Approximate values: calculated results with some random noise added.

For the (Cl_O + Si_Ga) complex in β-gallium(III) oxide, the minimum computed energy of the pair at 4.49 Å relative to the pair at its shortest separation (total charge +2) at the approximate DFT (r2SCAN) level of theory is -0.9 eV.
The approximate DFT (r2SCAN) value of the migration energy for two-dimensional diffusion in the (0 0 1) plane for interstitial Zn (Zn_i) diffusion in bulk 2H-tungsten disulfide (doubly positive) is 0.9 eV.
The Ec − ε(2-/1-) that approximate hybrid DFT (HSE06) assigns to the (Al_Ge + Ga_Ge) complex in diamond-cubic germanium (remark: Al_Ge–Ga_Ge(-1) may not be converged) is 0.44 eV.
Applied to the (Mg_Ga + H_i) complex in cubic gallium arsenide, approximate hybrid DFT (HSE06) gives the binding energy of the complex for neutral pair from neutral constituents (isolated defects minus complex) as about 1.4 eV.
Going by approximate hybrid DFT (HSE06), the metastable ε(4+/5+) − Ev for C on O's site next to Ca on Al's site in α-Al2O3 (R-3c) (remark: C_O–Ca_Al(+5) may not be converged) should be about 1.86 eV.
Approximate r2SCAN with HSE06 band edges | Ti on GaSb(001) (remark: this method failed a lab check: a barrier's change between two contacts on one III–V crystal; this method failed a lab check: a barrier's change between two nitrides or other such compounds on Si or Ge) | n-SBH | -0.15 eV
The short answer is that the approximate r2SCAN (Ansatz, on a learned potential's structure, mesh ang: 32) segregation energy per defect for a Mo Σ3(112) grain boundary with C at interstitial site 2 and a vacancy at the tight site (2-fold supercell) is about -1.5 eV.
Here the migration energy for two-dimensional diffusion in the (0 0 1) plane for interstitial Ni (Ni_i) diffusion in wurtzite aluminum nitride (doubly positive, unpaired electrons: 2) is given by approximate hybrid DFT (HSE06) as about 1.95 eV.
Within the approximate r2SCAN (VASP, relaxed, force limit: 0.01) approximation, the E_seg relative to the bulk for an amorphous Ti0.50Si0.50 contact on Si (sample 1) with Se at void site 2 of the film, next to 2 Ti and 6 Si atoms takes the value about -1.8 eV.
The table lists the approximate PBE0 binding energy of the complex for In_Ga^{×} + Ga_i^{•} → (In_Ga–Ga_i)^{•} (isolated defects minus complex) for the (In_Ga + Ga_i) complex in beta-gallium(III) oxide as about 0.0 eV.
For B_Ge in the film at the a-Ti0.50Ge0.50/Ge interface (sample 1, site 4, neighbors: 6 Ti, 2 Ge), the change in electron Schottky barrier height at the approximate r2SCAN (VASP, relaxed) level of theory is 0.1 eV.
The approximate DFT (r2SCAN) prediction for the binding energy of the complex for Ge_Si^{×} + Pt_Si^{•} → (Ge_Si–Pt_Si)^{•} (isolated defects minus complex) of the (Ge_Si + Pt_Si) complex in diamond cubic silicon (Fd-3m) is -0.47 eV.
Within approximate PBE0, the Ec − ε(2-/1-) for the (Y_Zr + V_O) complex in m-zirconium dioxide (remark: at or just beyond a band edge in HSE06) comes to about 0.11 eV.
Evaluating the E_seg relative to the bulk for Se_Si in the film at the a-Ti0.50Si0.50/Si interface (sample 11, site 1, neighbors: 6 Ti, 2 Si) with approximate r2SCAN (VASP, relaxed) gives about -1.7 eV.
For a 2-fold supercell of the Σ5(210) iridium grain boundary with silicon and boron co-segregated to interstitial sites 1 and 2 respectively, approximate r2SCAN (VASP, on a learned potential's structure, cutoff ev: 450, mesh ang: 32) gives the segregation energy per defect as -1.18 eV.
Using approximate DFT (r2SCAN), we find that the ε(4+/6+) − Ev for a C_O center in α-aluminum oxide (remark: C_O(+6) may not be converged; C_O(+4) may not be converged) is about -0.01 eV.
Checked the approximate HSE06 + spin-orbit coupling valence band offset ΔEv (positive if lower in the second layer) for the AlAsSb (Sb content 50%)–GaAsSb (Sb content 31.25%) heterointerface (substrate: InP(001)) and got -0.4 eV.
